Estimates for ideal, clean interfaces

## Im-3m Nb(110) on a P4/mbm Ta3B2(100) substrate
ML-estimated r2SCAN+rVV10 results
work of separation: 5.12 J/m²